formula; space group; case; method; result
RbEuSnP2S7; No. 147; T/K = 300; ML-r2SCAN; lattice contribution to thermal conductivity in the isotopically pure limit 0.72 W/(m K)
ErSi4Ni3; No. 217; -; ML-r2SCAN; ρ(300 K) 25.1 micro-ohm cm